Estimates, from a fitted model

The ML-estimated elastic stiffness constant C33 of Co2TbB2N is close to 420 GPa.